Values estimated by a neural network for materials that may not exist (not calculations):

When amorphous scandium tantalum silicon oxide (Sc$_{0.54}$Ta$_{0.34}$Si$_{0.12}$O$_{1.9}$) is calculated with ML-DFT (r2SCAN) (remark: a learned potential made the glass), the formation energy is -3.25 eV/atom. We ran an ML model of a dielectric-dependent hybrid with spin–orbit coupling on the SrSn$_{0.25}$Zr$_{0.75}$O$_3$/BaGeO$_3$ interface, pseudomorphic on SrTiO$_3$(001) (remark: this method failed a lab check) and found that its VBM of SrZr$_{0.75}$Sn$_{0.25}$O$_3$ relative to BaGeO$_3$ is -0.59 eV. We ran ML-DFT (r2SCAN) on W$_7$PaYCa$_{23}$O$_{48}$ [P$\bar{1}$, no. 2] and found that its high-frequency dielectric constant ε$_∞$ is 4.05. We ran ML-DFT (r2SCAN) on GaPa$_2$C$_2$ [I4/mmm, no. 139] and found that its plasma frequency is 3.69 eV.